All values below are estimates from a machine-learned model of what the named method would give, not calculations or measurements. Some random noise has been added.

If you need the pair stabilization energy (energy saved by combining two neutral defects into a neutral complex) for SiGe (F-43m) containing a single N atom replacing Si and Co on the Ge sublattice as nearest neighbours, surrogate HSE06 gives 1.66 eV.
Note that the surrogate r2SCAN+rVV10 separation energy per unit area (after relaxation, impurity kept on the side that minimizes the energy) for Rh(111) on olivine-type BeAl2O4(100) with 7.3 atoms/nm² of B where the two meet (remark: this method failed a lab check: a work of adhesion's change between two substrates) is 2.6 J/m².
Using surrogate r2SCAN, we find that the dopant segregation energy (best interface site relative to the semiconductor interior, negative if the interface is preferred) for an interface between Gd5Si3 and Si(111) containing Zn on a host lattice site (remark: an idealized interface) is -1.5 eV.
The surrogate r2SCAN+rVV10 data give the interfacial work of separation for Ru(0001)/B-ended aluminium diboride-type ZrB2(0001) with a sheet density of 2.6e14 B atoms per cm² between film and substrate (remark: this method has passed no lab check, and failed one on pairs that react) as 5.0 J/m2.
The entry for SiGe (F-43m) containing Ag substituting for Si and substitutional C on the Si site as nearest neighbours records the surrogate HSE06 binding energy (cost of moving the two defects far apart, all species neutral) as 0.4 eV.
Going by surrogate r2SCAN+rVV10, the separation energy per unit area (after relaxation, impurity kept on the side that minimizes the energy) for Cu(001) on anti-anatase-type Mo2N(001) with 6.7 atoms/nm² of N where the two meet (remark: this method has passed no lab check, and failed one on pairs that react) should be 1.4 J/m2.
This section concerns a complex of the Ni-on-Si substitution and a vacancy on the Ge sublattice at nearest-neighbour separation in SiGe (F-43m), whose neutral complex binding energy in surrogate HSE06 is 1.2 eV.
For an overlayer of Ir(001) on rutile-type IrO2(110) with B impurities at 2.5e14 cm⁻² at the buried interface (remark: this method has passed no lab check, and failed one on pairs that react), we find the surrogate r2SCAN+rVV10 film-substrate work of separation (including relaxation, with the impurity remaining on the surface where it is more stable) to be 2.27 J/m2.
Method: surrogate HSE06; property: pair binding energy (energy of the isolated neutral defects minus that of the neutral pair); structure: O at an interstitial site immediately neighbouring Cr at a site normally held by Al in α-Al2O3; value: about 2.2 eV.
Within surrogate HSE06, the pair stabilization energy (energy saved by combining two neutral defects into a neutral complex) for Bi at a site normally held by P next to interstitial Ta in zinc-blende InP comes to 0.5 eV.
For the interfacial segregation energy (energy at the preferred interface site, taking the semiconductor interior as zero) of one Zr atom in an interstitial position placed at the YAu (relaxed from COD 1510318)-on-Si(110) interface (remark: an idealized interface), surrogate r2SCAN yields about -1.7 eV.
Surrogate HSE06 | the 1NN complex of the B_i defect with the Al_i defect in GaP | neutral complex binding energy | 2.0 eV
The work of separation obtained with surrogate r2SCAN for an overlayer of Rh(111) on monoclinic tungsten trioxide-type WO3(010) with 9.9 atoms of F per square nanometre at the buried interface (remark: not checked against measurements) is 0.3 J/m².
The predicted dopant segregation energy (best interface site relative to the semiconductor interior, negative if the interface is preferred) for Te substituting for Si where Nb meets Si(001) (remark: an idealized interface), using surrogate r2SCAN, is about -1.8 eV.
Surrogate r2SCAN+rVV10 | the Nb(110)/Al2O3(11-20) (corundum structure) boundary decorated with H at 8.4 atoms per nm² (remark: this method failed a lab check: a work of adhesion's change between two substrates) | relaxed film-substrate work of separation | 1.8 J/m2
For a system consisting of Br occupying one O site in the first coordination shell of a single C atom replacing O in wurtzite ZnO, the surrogate HSE06 pair binding strength (energy by which the neutral pair lies below its separate neutral constituents) is about 1.3 eV.
